crystal; symmetry; system; functional; remark; result
Zn2SiAs2Se(001) slab; I-4m2, tetragonal; -; ML-r²SCAN; -; E_surf 0.63 J m⁻²
Im-3m Nb(100) on P42/m PdS(001); -; -; ML-r2SCAN+rVV10 with HSE06 band edges; this method failed a lab check; electron Schottky barrier -0.12 eV
MnAl2Se2Te2; C2, monoclinic; -; ML-r2SCAN and HSE06; -; electronic part of the relative permittivity (εel) 5.98
yttrium metaborate; P21, monoclinic; neutral O monovacancy (V_{O}), O-rich; ML-r²SCAN; -; formation energy E_f 6.01 eV
CaScGe; P-62m, hexagonal; -; ML-r²SCAN; -; plasma frequency ωp 1.13 eV
K4YAc3O8; R-3m, rhombohedral; -; ML-r2SCAN, quasi-harmonic to first order; -; average linear CTE at 300 K (r2SCAN) 13.8 ×10⁻⁶ K⁻¹
P63/m Ba4Ta2O9 (0001) on Fd-3m TiW (110) [bcc (110)]; -; -; ML-r2SCAN+rVV10; this method failed a lab check; ideal work of separation (W_sep) 0.77 J m⁻²
Rb2La2Cd2Ga2IrO12(10-10) slab; R-3c, rhombohedral; from the bulk band edges; ML-HSE; -; ionisation energy 5.23 eV
Sr2Rh3Ge2; P-3m1, trigonal; -; ML-r²SCAN; -; heat of formation -0.65 eV per atom
a-S60Ge29Si11; -; -; an ML model of a learned potential; -; specific mass 2.67 g/cm³
Gd9In6SiRu18Pt5; Im-3m, cubic; -; ML-r²SCAN; -; estimated energy band gap 0.00 eV
Hf2Sc4Mn6Cr3MoC4; P4/mmm, tetragonal; -; ML-r²SCAN; -; plasma frequency ωp 1.92 eV
a-Se59Si29Ga12; -; -; ML-r2SCAN+D3; a learned potential made the glass; ΔE_form -0.40 eV per atom
Tb4H12IrPd3; I4/m; -; ML-r²SCAN; -; intrinsic resistivity at 300 K 31.7 μΩ cm
Ge2ON2; P-4, tetragonal; neutral N monovacancy (V_{N}), N-rich; ML-r²SCAN; -; formation energy E_f 2.98 eV
Sr5N2Se2(10-1) slab; C2/m, monoclinic; from the bulk band edges; ML-r2SCAN+rVV10; -; ionisation energy 3.11 eV